formula	method	remark	valence-band offset (film minus the substrate) [eV]
Pmc21 AlInN2(100) [wurtzite (11-20)] on R-3m NaYS2(0001)	ML-r2SCAN+rVV10 with HSE06 band edges	-	0.2
Fd-3m Ge(110) deposited on Pnma GdScS3(001)	ML-r2SCAN+rVV10 with HSE06 band edges	4f levels left out	2.0
Fm-3m Ar(111) deposited on P-3m1 HfS2(0001)	ML-r2SCAN+rVV10 with HSE06 band edges	-	-4.3
P4/nmm LiOH(001) deposited on F-43m InP(111)B	ML-r2SCAN+rVV10 with HSE06 band edges	-	-3.2
Cmcm Sr2Ta2O7(010) on Fm-3m GeTe(100), fit 3	ML-r2SCAN+rVV10 with HSE06 band edges	-	-3.5
Pnma YF3(010) deposited on F-43m GaAs(110)	ML-r2SCAN+rVV10 with HSE06 band edges	-	-6.1
I-43d Bi4Si3O12(110) deposited on R-3m RbSmSe2(10-14), fit 2	ML-r2SCAN+rVV10 with HSE06 band edges	4f levels left out	-2.0
F-43m BN(100) deposited on I-42m Cu2ZnGeS4(110)	ML-r2SCAN+rVV10 with HSE06 band edges	-	-1.0
Pna2_1 ZnSiN2(100) deposited on Imma Zn2SnO4(101) [spinel (111)]	ML-r2SCAN+rVV10 with HSE06 band edges	-	1.2
R3m RbIO3(11-20) deposited on I4/mmm Ba2ZrO4(001)	ML-r2SCAN+rVV10 with HSE06 band edges	-	-1.2
P6_3/mmc SrIn2P2(0001) deposited on P4_2/mnm SnO2(110)	ML-r2SCAN+rVV10 with HSE06 band edges	-	3.1
R-3m LaSb5O12(10-14) deposited on P4_2/nmc ZrO2(100), fit 2	ML-r2SCAN+rVV10 with HSE06 band edges	-	0.0
Fm-3m PbS(100) deposited on P2_12_12_1 GeF2(101)	ML-r2SCAN+rVV10 with HSE06 band edges	-	2.5
P4/nmm BiOCl(001) deposited on P2_1/m HfS3(001)	ML-r2SCAN+rVV10 with HSE06 band edges	-	-1.6
F-43m AgI(110) on Pnma CaSnO3(100), fit 2	ML-r2SCAN+rVV10 with HSE06 band edges	-	2.0
P212121 Ag2GeO3(001) on Pmc21 AlGaN2(100) [wurtzite (11-20)]	ML-r2SCAN+rVV10 with HSE06 band edges	-	0.3
C2/m Ga2O3(100) deposited on F-43m ZnS(110)	ML-r2SCAN+rVV10 with HSE06 band edges	-	-1.6
I4_1/amd HfSiO4(101) deposited on Fm-3m CsH(100)	ML-r2SCAN+rVV10 with HSE06 band edges	-	-1.8
P4/mbm RbAlF4(001) deposited on I4_1/a CaZnF4(112)	ML-r2SCAN+rVV10 with HSE06 band edges	-	2.1
Fm-3m K2Se(111) deposited on P6_3/mmc SrCuAs(10-10)	ML-r2SCAN+rVV10 with HSE06 band edges	-	-2.4
P31c Si3N4(10-10) deposited on P6_3/mmc MoTe2(0001)	ML-r2SCAN+rVV10 with HSE06 band edges	-	-0.9
Pnma Ca2Si(001) on Pcca BiGaO3(010)	ML-r2SCAN+rVV10 with HSE06 band edges	-	2.8
R-3m Sb2Te2Se(0001) deposited on I-42d AgAlSe2(103)	ML-r2SCAN+rVV10 with HSE06 band edges	-	1.0
P21/c As2S3(010) on I-42d CuInSe2(101)	ML-r2SCAN+rVV10 with HSE06 band edges	-	-1.0
Pm-3m KNiF3(100) deposited on I-42m Cu2CdSnTe4(001)	ML-r2SCAN+rVV10 with HSE06 band edges	-	-2.7
R-3m KPrTe2(10-14) deposited on Pm-3m RbCaF3(110), fit 3	ML-r2SCAN+rVV10 with HSE06 band edges	4f levels left out	5.4
F-43m CdSe(110) deposited on P6_3/mmc LiO(11-20)	ML-r2SCAN+rVV10 with HSE06 band edges	-	1.1
P63/mmc SrCuAs(11-20) on P42/m La2Pd2O5(100)	ML-r2SCAN+rVV10 with HSE06 band edges	-	2.4
P6_3mc InN(11-20) deposited on I-42d CuInSe2(110)	ML-r2SCAN+rVV10 with HSE06 band edges	-	-0.7
P42/mnm ZnF2(100) on Pnma CaZrO3(010), fit 4	ML-r2SCAN+rVV10 with HSE06 band edges	-	-1.4
R3m BaTiO3(11-20) deposited on P6_3/mmc MnTe(0001)	ML-r2SCAN+rVV10 with HSE06 band edges	-	-2.7
P4_2/nmc ZrO2(001) deposited on P6_3mc CdSe(10-10)	ML-r2SCAN+rVV10 with HSE06 band edges	-	-2.7